Estimated by a model fitted to DFT

Compound  Symmetry  Case  Method  Result
hafnon, HfSiO4  -  mobile interstitial Ar with charge 0  ML-predicted r2SCAN  diffusion barrier 0.17 eV
Al2O3  -  W_Al bound to a nearest-neighbour Al vacancy [-2], corundum  ML-r2SCAN  long-range migration barrier 2.82 eV
cuprite Cu2O  -  W in interstitial configuration in the +3 charge state  ML-predicted r2SCAN  hopping barrier for long-range diffusion 1.03 eV
Y3Al5O12  -  0 state of mobile interstitial Se, garnet  surrogate r2SCAN  migration barrier 0.8 eV
TiC  -  Ca_C + V_C complex, rock-salt  estimated r2SCAN  migration enthalpy 4.46 eV
ZnTe  F-43m  migration of interstitial Zr, zinc-blende, charge 0  surrogate r2SCAN  migration enthalpy 1.31 eV
orthorhombic YF3  -  interstitial Ca atoms, q = +2  ML-estimated r2SCAN  migration barrier 1.78 eV
ZrO2  P21/c  substitutional Fe on the Zr sublattice diffusing with a Zr vacancy in charge state -5, monoclinic  ML-estimated r2SCAN  migration barrier 2.32 eV
BeO  P63mc  interstitial Sb atom in charge state -1, wurtzite  ML-estimated r2SCAN  migration enthalpy 1.45 eV
Si  -  H substituting Si and migrating via a Si vacancy [+1], diamond-cubic  ML-predicted r2SCAN  energy barrier for diffusion (excluding formation) 1.54 eV
GaP  F-43m  interstitially diffusing Ca, q = +2, zinc-blende  ML-predicted HSE06  migration barrier 1.52 eV
rock-salt MgO  -  Mn atom at an interstitial site in the 0 charge state  ML-r2SCAN  migration barrier 0.25 eV
CaF2  -  Sc on the Ca site paired with a Ca vacancy [-1], fluorite-type  surrogate HSE06  diffusion barrier 2.43 eV
YOF  -  diffusing Ru interstitials in charge state +2, rhombohedral  ML-r2SCAN  rate-limiting migration barrier 2.35 eV
W  Im-3m  Ca hopping via vacancies, bcc, on W's site, paired with a vacancy of W  ML-r2SCAN  activation energy for migration 2.08 eV
SiC  F-43m  W atom at an interstitial site in charge state 0, 3C  surrogate r2SCAN  migration enthalpy 2.02 eV
WS2  P63/mmc  interstitially diffusing Re carrying total charge 0, bulk 2H  ML-predicted r2SCAN  hopping barrier for long-range diffusion 1.26 eV
BAs  F-43m  vacancy-mediated zirconium diffusion, zinc-blende, on B's site, paired with a vacancy of B, charge -2  estimated HSE06  migration barrier 3.92 eV
zinc-blende ZnS  -  Se on interstitial sites, q = +2  ML-r2SCAN  activation energy for migration 0.89 eV
ZnSe  F-43m  +1 state of diffusing F interstitials, zinc-blende  ML-HSE06  migration barrier 1.51 eV
LaAlO3  R-3c  mobile interstitial Cr [+3], rhombohedral  ML-predicted r2SCAN  activation energy for migration 2.29 eV
TiO2  -  F(O) diffusing via V(O) in the +3 charge state, anatase  ML-r2SCAN  migration barrier 1.25 eV
AlN  -  Cl substituting N and migrating via a N vacancy in charge state +3, wurtzite  ML-estimated HSE06  activation energy for migration 4.51 eV
BN  -  +2 state of Pd in interstitial configuration, zinc-blende  estimated r2SCAN  rate-limiting migration barrier 2.11 eV